# Values estimated by a neural network for materials that may not exist (not first-principles results)

Calculations on the point defect Ge_As in Cu(AsF₆)₂ (P1) with ML-HSE06 (remark: further charges may be stable) yield a transition level above valence band (0/-1) of 1.67 eV.